Estimated by a model fitted to DFT

Fm-3m HfB12(100) on P4/mmm FePt(100) / ML-predicted r2SCAN+rVV10 / work of separation: 4.7 J/m²
Ta$_2$Si (112) grown on CuS (0001) / ML-predicted r2SCAN+rVV10 / work of separation: 3.5 J/m²
LiPd (0001) grown on Zn (0001) / ML-predicted r2SCAN+rVV10 / work of separation: 2.2 J/m²
PdHg (111) grown on ThIr$_5$ (10-10) / ML-predicted r2SCAN+rVV10 / work of separation: 3 J/m²